Estimated by a model fitted to DFT

With estimated r²SCAN+rVV10, we obtain for trigonal Zr5Te6(10-11)/rhombohedral Al2O3(01-12) (remark: this method failed a lab check: work of separation) an interfacial work of separation of 0.64 J/m². With estimated r²SCAN+rVV10, we obtain for cubic AuZn(100)/tetragonal TiH2(112) an interfacial work of separation of 2.26 J/m². Calculations on tetragonal Ba4As2O(001)/monoclinic Ba2ZnO3(001) with estimated r²SCAN+rVV10 yield an interfacial work of separation of 1 J/m². Calculations on tetragonal Ti5Te4(100)/fluorite-type PtIn2(110) with estimated r²SCAN+rVV10 yield an interfacial work of separation of 0.7 J/m². Calculations on a CuPd(110)/WSi2(001) stack with estimated r²SCAN+rVV10 (remark: this method has passed no lab check, and failed one on pairs that react) yield an interfacial work of separation of 4.02 J/m². Calculations on Pna21 MgGeN2(100) on I4/mmm Sr4P2O(110) with estimated r²SCAN+rVV10 yield an interfacial work of separation of 0.91 J/m². With estimated r²SCAN+rVV10, we obtain for tetragonal Hf2Si(101)/cubic CaSe(100) (remark: this method failed a lab check: work of separation) an interfacial work of separation of 1.23 J/m². With estimated r²SCAN+rVV10, we obtain for cubic ScPt3(100)/α-Th(100) an interfacial work of separation of 4.4 J/m².